Surrogate-model predictions for real and hypothetical materials (not first-principles results)

Calculations on Na2H26S2N8O9 (space group P2_1, no. 4) with ML-r2SCAN+rVV10 yield an E(VB) − E(VB−1) of 0.003 eV.